Surrogate-model predictions for possibly hypothetical materials:

[ML-r2SCAN+rVV10] Zn2SnO4(010) (Imma) [spinel (110)] covered by Ti3AlC(110) (Pm-3m): shortest distance across the interface = 1.86 Å
[ML-r²SCAN] Au6PtBi2 in P-62m: N(EF) = 0.346 per eV per atom
[ML-r²SCAN] Ba2Ca8Ga4Au3 in I4mm: elastic constant C44 = 15.4 GPa
[ML-r²SCAN] Er2LuC2 in C2/m: plasma frequency along the direction where it is highest = 1.76 eV
[ML-r2SCAN with HSE06 band edges] Ba4Hf3O10 in I4/mmm, N incorporated on the O sublattice (NO) (remark: further charges may be stable): charge-state transition level (+1/0) under the CBM = 3.77 eV
[ML-r²SCAN] Hf7Fe21Ir in Pm: resistivity × MFP, worst axis = 29.1 ×10⁻¹⁶ Ω m²
[ML-r²SCAN] S9Ag2Al in P4/mmm: elastic modulus = 40.5 GPa
[ML-r²SCAN] Y2Rh3RuSi4 in P-4m2: resistivity × MFP along the best axis = 11.9 ×10⁻¹⁶ Ω m²
[ML-r²SCAN] Hf4RhPd in I422: plasma frequency along the direction where it is highest = 3.09 eV
[ML-r2SCAN shifted to the HSE06 gap] Ra4PtO6 in R-3c: Δn(589 nm) = 0.032
[ML-r²SCAN] B5P3S3 in Pmm2, at 300 K: median τph (heat carriers) = 58 ps
[ML-r2SCAN+rVV10 and r2SCAN] SrGa2Te2S2 in Cccm: effective LO phonon energy ħω_LO = 24.6 meV
[ML-r²SCAN] Co2AgSi4 in R-3m: DFT+SOC formation energy = -0.21 eV per atom
[ML-r²SCAN] Cu2Ge2Se3S in C2: maximum d33 over all directions = 1.9 pC/N
[ML-r²SCAN] Cu2Sc2Se3Te in C2, at 300 K: c-axis lattice thermal conductivity = 2.19 W/(m·K)
[ML-r²SCAN] CaHf4MnAl2 in P3m1: ħω_p (intraband, unscreened) = 2.28 eV